Estimates, from a fitted model

Columns: ML-estimated hardness [GPa]; ML-estimated Debye temperature [K]; ML-estimated bulk modulus K [GPa]
Cu0.05As1.9Ti0.435Te2.465 | 1.2, 209, 41.3
cerium holmium niobium oxide (Ce2HoNbO7) | 8, 403, 129
vanadium carbide (VC2) | 29, 899, 231
zinc lanthanum oxide (ZnLa2O4) | 6.1, 381, 116
intermetallic Na0.9Ag0.1 | 0.26, 177, 10.4
PdN2 | 12, 421, 127
In2Sn2O7 | 12, 474, 202
AgO2Sb | 2.1, 208, 41.8
yttrium nitride (Y4N3) [R-3m, No. 166] | 7.7, 430, 129
Ca5Ga3 | 2.1, 260, 33.5
intermetallic Al0.8Co6.32Rh0.088W0.792 | 4.8, 450, 205
lithium terbium silicide (LiTbSi) | 4.6, 386, 64
Hf0.18Zr2.82Sb1.08 | 6.1, 231, 104
C2Mo5Si | 12, 503, 285
In3O5Sn | 6.3, 324, 119
lead cadmium sulfide (Pb0.75Cd0.25S) | 1.0, 198, 52
AsDyLa2O7 | 6.8, 403, 130
europium tungsten oxide (Eu2W2O9) | 7.5, 350, 115
molybdenum niobium magnesium carbide (Mo2NbMgC2) | 6.7, 494, 210
scandium hafnium oxide (Sc2Hf2O7) | 14, 547, 188
CdGdLi2Pd2Sc | 2.8, 216, 68
nickel aluminum telluride (NiAlTe) | 3.6, 247, 51
zirconium tantalum boride (Zr0.3Ta0.7B2) | 25, 708, 291
Cd2Fe3K12O25P5 | 3.3, 365, 60
strontium iron silver germanide (Sr2FeAgGe2) [Cmce, No. 64] | 3.7, 246, 55
calcium copper zirconium oxide (CaCu3Zr4O12) | 11, 570, 190
Fe2B3 | 16, 810, 246
zinc iron sulfide (Zn0.56Fe0.44S) [P63mc, No. 186] | 2.4, 306, 68
EuCeCu0.2Ag0.8S3 | 2.1, 245, 59
yttrium boride (Y4B5) | 8, 511, 112
intermetallic Ti0.656Dy0.164Ta0.1Al1.08 | 5.3, 476, 108
magnesium iridium phosphide (Mg2Ir6P) | 8, 278, 246